- TaMnP (P4/nmm): ML-r2SCAN energy of formation -0.70 eV per atom